Surrogate-model predictions

estimated r2SCAN+rVV10 run on HfSi(001) covered by ZrH2(101) finished: separation work = 2.1 J m-2
estimated r2SCAN+rVV10 run on BaPdS2(110) covered by MgPSe3(0001) finished: separation work = 0.34 J m-2
estimated r2SCAN+rVV10 run on Nb3Pt(100) covered by Fe(100) finished: separation work = 4.15 J m-2
estimated r2SCAN+rVV10 run on PtS(101) covered by MgPd(100) (remark: this method failed a lab check: work of separation) finished: separation work = 2.26 J m-2
estimated r2SCAN+rVV10 run on interface between Ca(111) and TiSi(110) (FeB structure) (remark: this method has passed no lab check, and failed one on pairs that react) finished: ideal work of separation (W_sep) = 1.85 J m-2
estimated r2SCAN+rVV10 run on MgO(100) covered by CdZnTe2(001) [zincblende (100)] finished: separation work = 0.37 J m-2
estimated r2SCAN+rVV10 run on P63mc Ru7B3(10-10) on I-42d CuBSe2(103) (remark: this method failed a lab check: work of separation) finished: separation work = 2.22 J m-2
estimated r2SCAN+rVV10 run on I4/mmm NbPd3(001) on P-43m Cu3NbSe4(100) (remark: this method failed a lab check: work of separation) finished: separation work = 1.94 J m-2
estimated r2SCAN+rVV10 run on HfMo2(100) covered by tetragonal YSi2(001) finished: separation work = 4.61 J m-2
estimated r2SCAN+rVV10 run on Al4C3(0001) covered by K2Pt(111) finished: separation work = 0.46 J m-2
estimated r2SCAN+rVV10 run on ZnAs2(100) covered by Pt(100) (remark: this method failed a lab check: work of separation) finished: separation work = 2.79 J m-2
estimated r2SCAN+rVV10 run on interface between W(110) and Ta-terminated TaN(0001) (ε-TaN structure) (remark: this method has passed no lab check, and failed one on pairs that react) finished: ideal work of separation (W_sep) = 6.33 J m-2